Properties predicted by machine learning for real and hypothetical materials.

Calculations on Fr2CuCl6F2 (P1) with ML-r2SCAN yield a me* of 16 mₑ.
With ML-r2SCAN, we obtain for a (20-23) slab of Li5Ir4F (#194) an electron work function of 3.4 eV.
Calculations on Zr4InC2Se (#187) with ML-r2SCAN yield a plasma frequency of 3.2 eV.
Calculations on AgAl3As2Se2 (P-4m2) with ML-HSE06 yield an estimated band gap of 2.1 eV.
With ML-r2SCAN, we obtain for Si6IO8F7 (#115) an electronic contribution to the dielectric constant from r2SCAN of 2.1.
Calculations on Al0.625Ga0.375As0.125Sb0.875/GaSb0.3125As0.6875, coherently strained to (001)-oriented InP with ML-HSE06 + SOC (remark: this method failed a lab check) yield a band offset VBM(Al0.625Ga0.375As0.125Sb0.875) − VBM(GaAs0.6875Sb0.3125) of 0.1 eV.
With ML-r2SCAN with hybrid band edges, we obtain for a-TaO1.82P0.45 on GaN (remark: a learned potential made the glass; this method failed a lab check) a conduction band discontinuity (Ta1O1.82P0.45 relative to GaN) of 1.1 eV.
Calculations on MgNi2In4 (#166) with ML-r2SCAN yield a B0 of 76 GPa.